## film of Ga(010) on fluorite-type PbF2(111)
ML-r²SCAN+rVV10 with HSE06 band edges results
n-type Schottky barrier: 2.1 eV

## GaAsSb (Sb content 68.75%)/AlAs heterostructure, pseudomorphic on ZnSe(110)
ML-HSE06+SOC results
remark: this method failed a lab check
VBM of GaAs0.3125Sb0.6875 relative to AlAs: 1.5 eV

## Ca2SiO4 [Imma], silicon–calcium anti-site defect pair, charge: 0
ML-r2SCAN results
energy cost of swapping two nearby atoms: 4.9 eV

## In0.125Al0.625Ga0.25N/InGaN (In content 31.25%) heterostructure, pseudomorphic on GaN(0001)
ML-HSE06+SOC results
remark: this method failed a lab check
CBM of In0.3125Ga0.6875N relative to In0.125Al0.625Ga0.25N: -1.1 eV

## Tc solute in Cu at 450 K
ML-r2SCAN results
ΔG_seg (bulk → GB): -0.3 eV

## amorphous SiO2/HfO2 with an oxide layer of 75% Ga and 25% Be
ML-r2SCAN results
remark: a learned potential made the glass; this method failed a lab check; the HfO2 is largely crystalline
threshold voltage shift ΔV_th: 0.13 V

## amorphous 75SiO2–22.5La2O3–2.5Sc2O3 (mol%)
an ML model of a learned potential results
density (d): 3.9 g/cm3

## BaSr2Sb2 [P-3m1]
ML-r²SCAN+rVV10 results
CBM effective mass: 0.6 m_0

## Ba2ZnSe3 [Pnma]
ML-r2SCAN results
isotopically pure average lattice thermal conductivity at room temperature (r2SCAN, BTE): 1.5 W/m-K

## Ba3Al2O6 [I4/mmm]
ML-r2SCAN results
estimated electronic band gap: 2.0 eV

## CaSn2H6 [P-1], hydrogen vacancy (V_H)
ML-DD-RSH-CAM results
remark: further charges may be stable
donor level (+/0) above E_v: 1.6 eV

## SmMo2C2 [P4/mbm]
ML-r2SCAN results
electron-phonon resistivity at 300 K: 62 μΩ cm

## Ba0.5Sr0.5ZrO3/Sr0.5Ca0.5ZrO3 on LaInO3(001)
an ML model of a dielectric-dependent hybrid+SOC results
remark: this method failed a lab check
CBM of Sr0.5Ca0.5ZrO3 relative to Ba0.5Sr0.5ZrO3: 0.4 eV

## LiVS2 [P63/mmc], (10-12) surface plane
ML-r²SCAN+rVV10 results
ionization energy: 4.6 eV

## Zn4Be3Hf3O13 [P-43n]
ML-r²SCAN, quasi-harmonic to first order results
mean linear thermal expansion coefficient at room temperature from r2SCAN: 4 ×10⁻⁶ K⁻¹

## CoSc4Hf(AsO4)6 [C2]
ML-r2SCAN results
bulk modulus: 137 GPa

## ZrNiSc [P63/mmc], Zr and Ni on each other's sites, charge: 0
ML-r2SCAN results
energy cost of swapping two nearby atoms: 1.9 eV

## KAg2SbS4 [I222]
ML-r2SCAN results
static relative permittivity: 10

## KS2O5 [Pnma]
ML-r2SCAN results
ΔE_f: -1.5 eV/atom

## largely disordered Tl3Zr on amorphous Al2O3 with 2 O/nm² between them
ML-r2SCAN results
remark: a learned potential made the glass
unrelaxed work of separation: 1.9 J/m²

## amorphous 58.2HfO2–21.3Nb2O5–20.6Al2O3 (mol%)
ML-r²SCAN+rVV10 results
remark: a learned potential made the glass
mass per unit volume: 6.3 g/cm3

## P4/mmm MnPd(101) on Pnma Ca2SiO4(010)
ML-r²SCAN+rVV10 with HSE06 band edges results
remark: this method failed a lab check
n-type Schottky barrier: 2.2 eV

## CuAg6BiBr4O2F3 [P21]
ML-r²SCAN+D4 results
shear modulus G: 11 GPa

## NaCd2AlO4 [Cm]
ML-HSE06 results
estimated electronic band gap: 2.5 eV